Task: estimate the ML-r2SCAN+rVV10 result for a Fm-3m Cu (110)/Pna2₁ ZnSiN₂ (100) junction (remark: this method failed a lab check).
Answer: separation work 2.1 J/m2

Q: What does ML-r2SCAN+rVV10 give for a Cmcm ZrSi₂ (001)/Pmc2₁ AlInN₂ (110) [wurtzite (10-10)] junction (remark: this method failed a lab check)?
A: The separation work is 2.3 J/m2.

Task: estimate the ML-r2SCAN+rVV10 result for a P6₃mc AlN (10-10)/P-4m2 InGaSb₂ (100) [zincblende (110)] junction (remark: this method failed a lab check).
Answer: separation work 1.0 J/m2

Q: What does ML-r2SCAN+rVV10 give for P63/mmc Nd(0001) on P-3m1 BaMg2Bi2(0001) (remark: this method failed a lab check)?
A: The separation work is 1.5 J/m2.